NbTe<sub>2</sub>I<sub>2</sub> (001) (C2/m); ML-r²SCAN+rVV10; ionization potential 5.08 eV